Estimates for ideal, clean interfaces

compound; functional; remark; result
Sc3InN(110)/Co2AlSi2(01-11) interface; ML-r²SCAN+rVV10; -; work of separation per unit area 2.35 J/m^2
YGe(010)/ThN(111) interface; ML-r²SCAN+rVV10; -; work of separation per unit area 2.24 J/m^2
InN(11-20)/Ge2ON2(110) interface; ML-r²SCAN+rVV10; -; work of separation per unit area 1.62 J/m^2
CaMg2As2(0001)/CsAgO(110) interface; ML-r²SCAN+rVV10; -; work of separation per unit area 0.85 J/m^2
K2Se(111)/CaCN2(01-12) interface; ML-r²SCAN+rVV10; -; work of separation per unit area 0.27 J/m^2
Cmcm YGe(010) on R-3m CdCl2(0001); ML-r²SCAN+rVV10; this method failed a lab check: work of separation; work of separation per unit area 0.63 J/m^2
P63/mmc Er(10-10) on Cmcm NbB(111); ML-r²SCAN+rVV10; -; work of separation per unit area 3.45 J/m^2
Nb3B2(111)/Ag2BaS2(10-11) interface; ML-r²SCAN+rVV10; this method failed a lab check: work of separation; work of separation per unit area 1.97 J/m^2
HfSe3(001)/NaMgF3(001) interface; ML-r²SCAN+rVV10; -; work of separation per unit area 0.24 J/m^2
CdTe(110)/Au2O3(110) interface; ML-r²SCAN+rVV10; -; work of separation per unit area 1.88 J/m^2
K(110) coating on Ta-terminated CuAl2-structured Ta2B(001); ML-r²SCAN+rVV10; this method has passed no lab check, and failed one on pairs that react; interface separation energy 1.14 J/m^2
Os(10-10)/NbAs(101) interface; ML-r²SCAN+rVV10; -; work of separation per unit area 4.11 J/m^2